Estimated by a model fitted to DFT

formula & method & remark & W_sep [J m-2] \\
\hline
BaMoO4(112) [I41/a]/AlF3(01-12) [R-3c] junction & ML-estimated r2SCAN+rVV10 & - & 1.03 \\
TaS3(10-2) [P21/m]/Hf3AlN(021) [Cmcm] junction & ML-estimated r2SCAN+rVV10 & - & 2.88 \\
I-42d CuInTe2(110) on Fm-3m LiI(110) & ML-estimated r2SCAN+rVV10 & - & 0.49 \\
NbSb2(20-1) [C2/m]/GaS(0001) [P63/mmc] junction & ML-estimated r2SCAN+rVV10 & this method failed a lab check: work of separation & 0.25 \\
ZrC(110) covered by Sc(0001) & ML-estimated r2SCAN+rVV10 & this method has passed no lab check, and failed one on pairs that react & 4.24 \\
P63/mmc Lu(10-11) on F-43m ZnTe(110) & ML-estimated r2SCAN+rVV10 & this method failed a lab check: work of separation & 1.91 \\
Be(0001) [P63/mmc]/Ba3Nb2O8(01-12) [R-3m] junction & ML-estimated r2SCAN+rVV10 & this method failed a lab check: work of separation & 0.75 \\
WSi2(001) [I4/mmm]/BaMoO3(100) [Pm-3m] junction & ML-estimated r2SCAN+rVV10 & - & 2.23 \\
ScB2(10-11) [P6/mmm]/CaSe(100) [Fm-3m] junction & ML-estimated r2SCAN+rVV10 & this method failed a lab check: work of separation & 0.82 \\
Sn(100) on B-ended MgB2(0001) (aluminium diboride structure) & ML-estimated r2SCAN+rVV10 & this method has passed no lab check, and failed one on pairs that react & 2.3 \\
VB(010) [Cmcm]/SrTl(110) [Pm-3m] junction & ML-estimated r2SCAN+rVV10 & - & 2.31 \\
Hf(0001) [P63/mmc]/LaAlO3(01-12) [R-3c] junction & ML-estimated r2SCAN+rVV10 & this method failed a lab check: work of separation & 2.1 \\